Estimated by a model fitted to DFT

{"formula": "P4/mmm CoPt(100) on C2/m TaSb2(10-1)", "xc": "estimated r2SCAN+rVV10", "work of separation [J/m²]": 3}
{"formula": "Ir (001) on B-ended ZrB2 (0001) (aluminium diboride structure)", "xc": "estimated r2SCAN+rVV10", "remark": "this method has passed no lab check, and failed one on pairs that react", "work of separation [J/m²]": 5.49}
{"formula": "cubic LaMg3 (110) grown on orthorhombic BaCO3 (101)", "xc": "estimated r2SCAN+rVV10", "remark": "this method failed a lab check: work of separation", "work of separation [J/m²]": 0.73}
{"formula": "cubic SrMg (111) grown on orthorhombic Cu3Ge (100)", "xc": "estimated r2SCAN+rVV10", "work of separation [J/m²]": 1.83}
{"formula": "Pt3Sn (111) on B-ended TiB2 (0001) (aluminium diboride structure)", "xc": "estimated r2SCAN+rVV10", "remark": "this method has passed no lab check, and failed one on pairs that react", "work of separation [J/m²]": 3.39}
{"formula": "cubic SrHg (110) grown on tetragonal Bi2O2Se (112)", "xc": "estimated r2SCAN+rVV10", "remark": "this method failed a lab check: work of separation", "work of separation [J/m²]": 1.58}
{"formula": "hexagonal Ti (0001) grown on orthorhombic Sr2SnS4 (100)", "xc": "estimated r2SCAN+rVV10", "remark": "this method failed a lab check: work of separation", "work of separation [J/m²]": 2.35}
{"formula": "cubic PtIn2 (111) grown on tetragonal TaNi2 (001)", "xc": "estimated r2SCAN+rVV10", "work of separation [J/m²]": 2.68}
{"formula": "trigonal CaI2 (0001) grown on tetragonal BaO2 (001)", "xc": "estimated r2SCAN+rVV10", "work of separation [J/m²]": 0.24}
{"formula": "monoclinic Co2Al9 (101) grown on hexagonal NbSe2 (0001)", "xc": "estimated r2SCAN+rVV10", "work of separation [J/m²]": 1.78}
{"formula": "rhombohedral Ti2O3 (01-12) grown on tetragonal Ti2N (110)", "xc": "estimated r2SCAN+rVV10", "work of separation [J/m²]": 2.82}
{"formula": "Pm-3m HfIr3(100) on Pm-3m KTaO3(100)", "xc": "estimated r2SCAN+rVV10", "remark": "this method failed a lab check: work of separation", "work of separation [J/m²]": 1.13}
{"formula": "tetragonal ZrO2 (001) grown on tetragonal Cu2ZnSnS4 (100)", "xc": "estimated r2SCAN+rVV10", "work of separation [J/m²]": 0.53}
{"formula": "rhombohedral Bi (01-12) grown on cubic BaMoO3 (111)", "xc": "estimated r2SCAN+rVV10", "work of separation [J/m²]": 1.82}
{"formula": "P-43m Cu3VS4(100) on Fm-3m AgCl(100)", "xc": "estimated r2SCAN+rVV10", "work of separation [J/m²]": 0.89}
{"formula": "orthorhombic Ca2Si (100) grown on rhombohedral KErTe2 (10-14)", "xc": "estimated r2SCAN+rVV10", "work of separation [J/m²]": 0.87}
{"formula": "cubic Co (110) grown on hexagonal LaSeF (10-10)", "xc": "estimated r2SCAN+rVV10", "remark": "this method failed a lab check: work of separation", "work of separation [J/m²]": 0.48}
{"formula": "cubic Co2FeAl (100) grown on rhombohedral Sr3P2O8 (0001)", "xc": "estimated r2SCAN+rVV10", "remark": "this method failed a lab check: work of separation", "work of separation [J/m²]": 0.64}
{"formula": "cubic ScNi2 (100) grown on cubic Y2Ti2O7 (100)", "xc": "estimated r2SCAN+rVV10", "remark": "this method failed a lab check: work of separation", "work of separation [J/m²]": 2.7}
{"formula": "tetragonal HfO2 (001) grown on tetragonal LaSF (001)", "xc": "estimated r2SCAN+rVV10", "work of separation [J/m²]": 1.05}
{"formula": "orthorhombic MgTe2O5 (001) grown on tetragonal HfO2 (100)", "xc": "estimated r2SCAN+rVV10", "work of separation [J/m²]": 0.75}
{"formula": "I4/mcm TiSb2(101) on Fm-3m Co2MnSi(111)", "xc": "estimated r2SCAN+rVV10", "work of separation [J/m²]": 3.2}
{"formula": "hexagonal WN (10-10) grown on hexagonal Y5Si3 (10-10)", "xc": "estimated r2SCAN+rVV10", "work of separation [J/m²]": 2.83}
{"formula": "hexagonal Os (0001) grown on orthorhombic ScAlO3 (001)", "xc": "estimated r2SCAN+rVV10", "remark": "this method failed a lab check: work of separation", "work of separation [J/m²]": 1.82}